Calculated results with some random noise added

Calculations on the Nb–vacancy complex (Nb_Hf–Va_O) in baddeleyite-type HfO2 with approximate DFT-HSE06 yield a transition level above valence band (-1/-2) of 5.18 eV.